Properties predicted by machine learning for possibly hypothetical materials (not first-principles results):

We ran ML-r2SCAN meta-GGA on YSb (space group Fm-3m) and found that its G is 40.5 GPa.